Machine-learning estimates, not calculations

ML-r2SCAN+rVV10 predicts that KErS2(0001) on top of GaP(111)B has a work of separation W_sep of 0.74 J m⁻².

ML-r2SCAN+rVV10 predicts that Pt2Ge3(100) on top of SiC(110) [F-43m] (remark: this method failed a lab check: work of separation) has a work of separation W_sep of 2.62 J m⁻².

ML-r2SCAN+rVV10 gives Cmcm CaTi2O4(021) on I4/m Nb5Te4(110) a work of separation W_sep of 1.71 J m⁻².

ML-r2SCAN+rVV10 predicts that P6/mmm CoSn(20-21) on Pm-3m MgAu(110) has a work of separation W_sep of 1.89 J m⁻².

ML-r2SCAN+rVV10 predicts that Fm-3m Ir(110) on Fm-3m Co2FeSi(111) has a work of separation W_sep of 5.5 J m⁻².

ML-r2SCAN+rVV10 predicts that ErSb(100) on top of cubic TaN(100) has a work of separation W_sep of 1.63 J m⁻².

ML-r2SCAN+rVV10 gives TaIr3(100) on top of NiSi2(110) a work of separation W_sep of 4.57 J m⁻².

ML-r2SCAN+rVV10 gives Cu2GeTe3(010) on top of Cu2CdSiTe4(110) (remark: this method failed a lab check: work of separation) a work of separation W_sep of 0.63 J m⁻².

ML-r2SCAN+rVV10 gives Ru2B3(10-12) on top of LaCuOS(001) (remark: this method failed a lab check: work of separation) a work of separation W_sep of 2.4 J m⁻².

ML-r2SCAN+rVV10 predicts that AlGaAs2(112) [zincblende (110)] on top of CdSiAs2(110) has a work of separation W_sep of 1.62 J m⁻².

ML-r2SCAN+rVV10 predicts that Ir(111) on top of tetragonal BaTiO3(100) (remark: this method failed a lab check: work of separation) has a work of separation W_sep of 1.64 J m⁻².

ML-r2SCAN+rVV10 gives PdCu3(100) on top of Nb(110) a work of separation W_sep of 4.02 J m⁻².

ML-r2SCAN+rVV10 gives Ba2ZrS4(001) on top of Si2CN4(100) a work of separation W_sep of 0.71 J m⁻².

ML-r2SCAN+rVV10 gives Os(0001) on top of baddeleyite-type ZrO2(111) (remark: this method failed a lab check: a work of adhesion's change between two substrates) a work of separation W_sep of 1.56 J m⁻².

ML-r2SCAN+rVV10 gives cubic GeTe(100) on top of BaHCl(001) a work of separation W_sep of 0.42 J m⁻².

ML-r2SCAN+rVV10 predicts that Pm-3m TbHg(100) on Pnma Ca3SiO(001) (remark: this method failed a lab check: work of separation) has a work of separation W_sep of 1.56 J m⁻².

ML-r2SCAN+rVV10 predicts that NaBr(100) on top of AlP(110) has a work of separation W_sep of 0.27 J m⁻².

ML-r2SCAN+rVV10 gives TiAlN2(001) [rock salt (100)] on top of LiZnN(110) (remark: this method failed a lab check: work of separation) a work of separation W_sep of 1.93 J m⁻².

ML-r2SCAN+rVV10 predicts that I4/mcm Mo2B(001) on Pm-3m TmMg(100) has a work of separation W_sep of 4.29 J m⁻².

ML-r2SCAN+rVV10 predicts that Bi(0001) on top of TiAl3(001) has a work of separation W_sep of 1.23 J m⁻².

ML-r2SCAN+rVV10 predicts that Ti3AlN(110) on top of CoCr2O4(100) (remark: this method failed a lab check: work of separation) has a work of separation W_sep of 4.22 J m⁻².

ML-r2SCAN+rVV10 gives I4/mmm VNi3(001) on Pm-3m LaCd(100) a work of separation W_sep of 3.31 J m⁻².

ML-r2SCAN+rVV10 predicts that Bi(01-12) on top of Bi2Ru2O7(100) has a work of separation W_sep of 1.09 J m⁻².

ML-r2SCAN+rVV10 gives Y(0001) on WO2(100) (tugarinovite structure) (remark: this method has passed no lab check, and failed one on pairs that react) a work of separation W_sep of 2.82 J m⁻².

ML-r2SCAN+rVV10 predicts that ScAlN2(110) [wurtzite (10-10)] on top of InGaAs2(112) [zincblende (110)] has a work of separation W_sep of 1.09 J m⁻².

ML-r2SCAN+rVV10 gives Re(0001) on top of N-terminated Ta2N(0001) (remark: this method has passed no lab check, and failed one on pairs that react) a work of separation W_sep of 3.58 J m⁻².

ML-r2SCAN+rVV10 gives P-4m2 AlGaAs2(100) [zincblende (110)] on I-43m Li3NbO4(110) a work of separation W_sep of 0.83 J m⁻².

ML-r2SCAN+rVV10 predicts that Pt2Si(112) on top of Ti3Se4(10-10) has a work of separation W_sep of 1.75 J m⁻².

ML-r2SCAN+rVV10 predicts that CaCd2P2(10-11) on top of SnSe(100) [Pnma] has a work of separation W_sep of 0.49 J m⁻².

ML-r2SCAN+rVV10 predicts that Co2Si(101) on top of AgGaTe2(101) (remark: this method failed a lab check: work of separation) has a work of separation W_sep of 1.9 J m⁻².

ML-r2SCAN+rVV10 predicts that Li(100) on top of Sm2O2Se(01-11) (remark: this method failed a lab check: work of separation) has a work of separation W_sep of 1.38 J m⁻².

ML-r2SCAN+rVV10 gives RhSi(100) on top of TaC(100) a work of separation W_sep of 2.78 J m⁻².